# Learned estimates of DFT results for known or invented materials (not calculations)

ML-r2SCAN meta-GGA run on CrCo₆Sn (Fm3̄m) finished: largest atom-resolved magnetic moment = 2.63 Bohr magnetons
ML-r2SCAN meta-GGA run on Y₆NiRh (Pmc2₁) finished: bulk modulus of elasticity = 52 GPa
ML-r²SCAN+rVV10 run on non-crystalline Te₀.₈₉Nb₀.₁₁O₂.₀₅₅ (remark: a learned potential made the glass) finished: average distance between bonded atoms = 1.968 Å
ML-r²SCAN with HSE06 band edges run on Sr₃W₂O₉ (C2/c), bromine at the oxygen position (Br_O), Δμ at the growth limit of lowest defect ΔHf (remark: further charges may be stable) finished: E_form at the VBM (q = -1) = 6.82 eV
ML-r2SCAN meta-GGA run on NbMnGe (Cmcm) finished: ρλ = 24.2 ×10⁻¹⁶ Ω m²
ML-r2SCAN meta-GGA run on MgSi (Pnma) finished: Drude plasma energy (maximum over directions) = 4.05 eV
ML-r²SCAN+U shifted to the HSE06 gap run on Ca2La4Mg4Ti6O27 (P-1) finished: refractive index n (λ = 589 nm) = 2.14
ML-r2SCAN meta-GGA run on La₂Cu₄BiAl₃ (P4̄m2) finished: cell volume per atom = 19.9 Å³ per atom
ML-r2SCAN meta-GGA run on Sc₄RhAl₃ (P4/mmm) finished: ρλ along the most favorable axis = 18.9 ×10⁻¹⁶ Ω m²
ML-r²SCAN+rVV10 run on Y₂Mn₂HgGe₄Sb₃ (P4/mmm) finished: interband part of Im ε(ω) at a photon energy of 1.25 eV = 31.6
ML-r²SCAN+rVV10 run on AlSiTe3 (P-31m) finished: phonon contribution to the Helmholtz free energy (T = 1000 K) = -419 meV/atom
ML-r2SCAN meta-GGA run on BaPaAuSeO₈ (Pmn2₁) finished: phonon contribution to the Helmholtz free energy (T = 50 K) = 64.8 meV/atom
ML-r2SCAN meta-GGA run on RhUS₃ (Pnma) finished: interband part of Im ε(ω) at a photon energy of 1.5 eV = 11.2
ML-r²SCAN+U run on Ni2MnO4 (Cmmm) finished: μ_0M_s = 0.092 T
ML-r2SCAN meta-GGA run on CuNb4Se8 (P63/mmc) finished: R(650 nm) = 32.9 %
ML-r²SCAN+rVV10 run on Ca3Sc2As4 (Pnnm) finished: elastic tensor component C66 = 32.1 GPa
ML-HSE06 with spin–orbit coupling run on Ge/GaAsP (P content 37.5%) heterojunction on GaAs(001) finished: estimated Eg(GaAs₀.₆₂₅P₀.₃₇₅) = 1.61 eV
ML-r2SCAN meta-GGA run on La3InO (P63/mmc) finished: interband part of Im ε(ω) at a photon energy of 5 eV = 6.21
ML-r2SCAN meta-GGA run on Sr₂AcLuO₅ (I4/mcm) finished: density = 7.55 g/cm3
ML-r²SCAN+rVV10 run on CdZnS₂ (I4̄2d), (1 1 0) surface finished: estimated band gap energy at the crystal face = 2.01 eV
ML-r2SCAN meta-GGA run on ZnGa4O7 (C2/c) finished: mean sound speed = 3.15 km s⁻¹
ML-r²SCAN+rVV10 shifted to the HSE06 gap run on C30H24CdN4O8 (P-1) finished: refractive index n (λ = 589 nm) = 1.88
ML-r2SCAN meta-GGA run on CsGaSe3 (P21/c) finished: cell volume per atom = 33.9 Å³ per atom
ML-r²SCAN+rVV10 run on YZn₂Bi₂ (P3̄m1) finished: volume-normalized absorption cross section of a small nanosphere in water (700–1350 nm) = 4.88 μm²/μm³